Surrogate-model predictions

alpha-Al2O3 (R-3c), La on Al's site next to Sn on Al's site by ML-predicted DFT-HSE06 → binding energy of the complex (neutral pair from neutral constituents, energy cost of separating the pair) 0.18 eV